Surrogate-model predictions

[estimated HSE06] α-Al2O3, Li_Al-S_O complex (remark: shallow levels aren't counted): transition level below conduction band (+4/+3) = 6.93 eV
[ML-HSE06] monoclinic ZrO2, complex of W replacing a Zr atom and a F interstitial (remark: shallow levels aren't counted): ε(+1/0) measured down from the conduction band edge = 2.06 eV
[ML-HSE06] cubic Y2O3 in Ia-3, As on O's site next to Se on O's site (remark: shallow levels aren't counted): transition level below conduction band (+1/0) = 2.86 eV